Surrogate-model predictions

[ML-estimated HSE06] baddeleyite-type HfO2, (Ta_Hf + Co_i) complex: binding energy (positive if they attract) (Ta_Hf(+1) + Co_i(+1) → Ta_Hf–Co_i(+2)) = -0.13 eV